A fitted model's guesses.

Crystal  Symmetry  Theory  Smallest principal plasma frequency [eV]
BaCa₄Ni  #123  ML-r²SCAN  1.75